{"compound": "(110)-oriented Sr3Hf2O5F4 surface", "space_group": "I4/mmm", "system": "from the bulk band edges", "method": "ML-hybrid DFT (HSE06)", "ionization energy [eV]": 6.64}
{"compound": "Hf7TeN2O", "space_group": "R-3m", "system": "neutral nitrogen vacancy defect (Vac_N), N-rich growth conditions", "method": "ML-DFT (r2SCAN)", "formation energy E_f [eV]": 3.51}